Estimated by a model fitted to DFT

Within ML-estimated r2SCAN+rVV10, Ir(111) on Al2SiO5(001) (andalusite structure) (remark: this method failed a lab check: a work of adhesion's change between two substrates) is found to have a work of separation (WoS) of 1.1 J m⁻².

Within ML-estimated r2SCAN+rVV10, hexagonal MgTe (101̄0) on monoclinic CaGa₄O₇ (201̄) is found to have a work of interfacial separation of 1.4 J m⁻².